# Machine-learning estimates for materials that may not exist

crystal  space group  system  functional  surface formation energy [J/m2]
Fr2AgAs  Cmcm  (010) surface  ML-r²SCAN+rVV10  0.28
Fe₂Ag₁₂Ir₅Rh₅(0001) surface  P3̄m1, trigonal  -  ML-r²SCAN+rVV10  1.21
Ag3In5  Cmcm  (110) surface  ML-r²SCAN  0.52
InTa₃N₆(21̄1̄3) surface  R3, rhombohedral  -  ML-r²SCAN  1.50
Ba₃W₂O₉(101̄4) surface  R3̄c, rhombohedral  -  ML-r²SCAN  0.54
Li₂ZnGa(101̄4) surface  R3̄m, rhombohedral  -  ML-r²SCAN  0.77
ThSi₂(1 1 8) surface  I4₁/amd, tetragonal  -  ML-r²SCAN  0.97
Zr₂Si(1 1 2) surface  I4/mcm, tetragonal  -  ML-r²SCAN  2.17